# Predictions of a model fitted to DFT (not simulated directly)

| formula | symmetry | case | method | remark | result |
|---|---|---|---|---|---|
| β-Ga2O3 (100)/LaPt2 interface | - | - | ML-r2SCAN | - | interface energy -1.5 J/m² |
| amorphous Si50Ba43Zr7 oxide | - | - | ML-r2SCAN with HSE06's shift | a learned potential made the glass; this method failed a lab check | estimated Tauc gap 5.8 eV |
| ordered Na2Mg0.5Cd0.5MnF6 | Pna21 | - | ML-r2SCAN+U and HSE06 | - | electronic permittivity 2.1 |
| Ca4Ag3Zn | P-1 | - | ML-r2SCAN, quasi-harmonic to first order | - | mean linear thermal expansion at 300 K by r2SCAN 19 10⁻⁶/K |
| Sc3Ga5O12 | Cm | (1 1 0) face | ML-r2SCAN | - | ionization potential 6.8 eV |
| LaScO3 (010) covered by Pb (001) | - | - | ML-r2SCAN+rVV10 | this method failed a lab check | work of separation 0.9 J/m² |
| Li13Lu3Hf2ScN11 | P-1 | - | ML-r2SCAN | - | estimated band gap 2.4 eV |
| Au2RuAl | Fm-3m | (100) surface | ML-PBEsol | - | work function 4.9 eV |
| Ba2Ge2Bi | Pmn21 | (1 1 0) face | ML-PBEsol | - | work function 2.8 eV |
| Cs3Ra2Y3CuF18 | P63/mmc | - | ML-r2SCAN+rVV10 | - | hole mass 37 m_e |
| Ti3TaLi4 | I4/mmm | - | ML-r2SCAN | - | shear modulus 28 GPa |
| (SiO2)0.621(Al2O3)0.297(La2O3)0.083 glass | - | - | ML-r2SCAN | a learned potential made the glass | formation energy -3.1 eV/atom |